Surrogate-model predictions for known or invented materials:

compound, space group, functional, mean electron mass [electron masses]
Cs3RuO6H6, R-3c, ML-r2SCAN+U, 18.0
AgNaO4, P2_1/c, ML-r2SCAN, 3.3
Ge5O6, F-43m, ML-r2SCAN, 1.05
Cs3Ge2Cl7, I4/mmm, ML-r2SCAN+rVV10, 0.30
SnBa2RbS4Cl, Immm, ML-r2SCAN+rVV10, 0.61
ordered Ac2Sn0.875Ge0.125I1.75Cl0.25, R-3m, ML-r2SCAN+rVV10, 0.46
La6N3O4Cl, Pnma, ML-r2SCAN, 1.20
C3H4CuN3S, P2_1/c, ML-r2SCAN+rVV10, 3.9